Surrogate-model predictions

We ran ML-predicted HSE06 on Ba on La's site next to interstitial O in A-La2O3 (remark: shallow levels aren't counted) and found that its energy of the -1/-3 transition above the valence band top is 2.34 eV.
We ran ML-HSE06 on Sr replacing a Hf atom next to an extra, interstitial Be atom in monoclinic HfO2 in P21/c (remark: shallow levels aren't counted) and found that its thermodynamic +2/0 level above the valence band is 0.72 eV.
When a nearest-neighbor pair of Zn in place of one Si atom and an In atom occupying a Si site in diamond cubic Si is calculated with ML-predicted HSE06 (remark: shallow levels aren't counted), the (0/-1) level measured from the valence band maximum is 0.51 eV.
We ran estimated HSE06 on a nearest-neighbor pair of sulfur replacing an oxygen atom and a S_O substitution in cubic In2O3 (remark: shallow levels aren't counted) and found that its transition level for +2/0 relative to the VBM is 1.95 eV.
We ran estimated HSE06 on Br at a Si site next to C at a Si site in 4H-SiC (remark: shallow levels aren't counted) and found that its thermodynamic charge transition level (+2/+1) from the valence band is 1.1 eV.
We ran ML-predicted HSE06 on a Te atom occupying an O site beside In at an Y site in bixbyite Y2O3 (remark: shallow levels aren't counted) and found that its ε(+4/+2) referenced to the valence band edge is 0.76 eV.
When the nearest-neighbour configuration of one F atom in an interstitial position and Re at a site normally held by Zn in InGaZnO4 in P2/m (an ordered alloy) is calculated with ML-estimated HSE06 (remark: shallow levels aren't counted), the energy of the +3/+2 transition above the valence band top is 1.32 eV.
We ran estimated HSE06 on an interstitial C atom directly beside the Te_As substitutional defect in zinc-blende GaAs in F-43m (remark: shallow levels aren't counted) and found that its ε(0/-1) referenced to the valence band edge is 1.29 eV.